Estimates, from a fitted model

For each compound: ML-estimated total thermal conductivity [W/m·K]; ML-estimated Debye temperature [kelvin]; ML-estimated enthalpy of formation [eV/atom]; ML-estimated α_L [10⁻⁶/K]; ML-estimated polycrystalline shear modulus [GPa]
Mg0.1TeHg0.9: 0.81, 137, -0.24, 5.9, 13.9
Sb2SiZn: 12.8, 280, -0.06, 6.6, 33.2
Ag2CsHgI5: 0.192, 86.1, -0.64, 27.1, 5.3
B2Li4Nd: 22.7, 324, -0.20, 20.5, 16.4
Ca3GaP3: 2.47, 381, -1.1, 13.2, 34.4
As2CrTl: 5.2, 199, -0.14, 13.3, 27.2
Y0.94Bi0.06O5.7: 1.78, 294, -1.2, 20.9, 14.9
BaFS3SbSr: 0.78, 230, -2.1, 16.9, 20.2
potassium thiogallate: 2.77, 249, -1.3, 19.8, 14.3
Bi2Br12Cs4Mn: 0.286, 128, -1.4, 31.3, 8.3
Ba2N3P: 2.80, 311, -1.2, 12.0, 37.8
B3GdO10Sr4: 1.53, 408, -3.3, 9.5, 40.1
Ga2Si3N6: 21.5, 758, -1.0, 3.6, 120
tetragonal LiBi0.98Er0.02F4 (space group I41/a): 1.23, 291, -2.7, 20.6, 26.1
Cs3Se3Sn: 0.486, 124, -1.2, 27.4, 7.3
AlCaNi: 31.0, 360, -0.39, 15.9, 34.0
Zr0.6Y0.4O1.926: 2.57, 579, -3.8, 8.7, 91
ordered In0.5Ga0.5Bi: 2.86, 156, -0.04, 6.7, 16.8
InSe3Tl: 0.60, 151, -0.43, 12.9, 12.7
ordered Al0.75Ga0.25Sb: 16.1, 289, -0.25, 5.1, 31.3
RbPr2Al3O8: 2.70, 493, -3.4, 9.8, 69
Mg2Si0.3Ge0.7: 3.88, 498, -0.33, 14.1, 47.2
orthorhombic BSe3Sm (space group Pna21): 1.35, 235, -1.2, 12.9, 23.9
Lu0.05Sc0.95BO3: 17.4, 684, -3.4, 4.7, 79
Al5O12Sm3: 8.3, 638, -3.6, 7.4, 106
RbY(WO4)2: 2.81, 315, -2.7, 10.2, 38.6
Cl3CsLi2: 0.89, 235, -2.2, 45.3, 11.1
BeGaF5: 4.31, 399, -3.2, 19.6, 30.1
AlCa2CdFO4: 2.67, 476, -3.1, 10.3, 56
Ag2MgSiTe4: 0.59, 171, -0.35, 7.4, 14.1
Hg2Mo2Ni2O11Sr2: 1.54, 297, -1.9, 12.1, 38.7
Cd3As0.04Sb1.96: 0.91, 150, -0.07, 17.5, 13.6